Task: estimate the ML-r2SCAN result for Cs₂CaThF₈ (I-4m2, tetragonal).
Answer: in-plane (ab) electron effective mass 4 m0

Task: estimate the ML-r2SCAN result for BaCaZr2O6 (P4/mmm).
Answer: in-plane (ab) electron effective mass 0.5 m0